Rough figures, taken from calculations and perturbed at random.

For P63/mmc AuSn(10-11) on I4/mmm Ba2HfS4(001) (remark: this method failed a lab check: work of separation), the interface separation energy expected from approximate r2SCAN+rVV10 is about 0.7 J m-2.
Estimated lowest energy found relative to the nearest-neighbour configuration for defects 3.64 Å apart in charge state -1 for the C_O-Sn_Ga associate in β-gallia (approximate r2SCAN): about 0.7 eV.
We report the approximate r2SCAN (Ansatz, on a learned potential's structure, mesh ang: 32) mean segregation energy ΔE_seg per point defect for the (110) twist grain boundary (Σ = 3) of Mo with N inserted interstitially in cavity 1 as -0.38 eV.
Question: For the GaAs/Al0.5625Ga0.4375P0.6875Sb0.3125 interface, pseudomorphic on GaAs(001), what is the valence band offset Ev(GaAs) − Ev(Al0.5625Ga0.4375P0.6875Sb0.3125) in approximate HSE06 + spin-orbit coupling? Answer: 0.1 eV.
Based on approximate HSE06, the site energy inside Si0.5Ge0.5 with respect to that inside Ge for the Si0.5Ge0.5/Ge(001) interface containing H interstitials (1.55×10¹⁴ cm⁻²) (remark: the alloy is an ordered stand-in) is estimated at -0.25 eV.
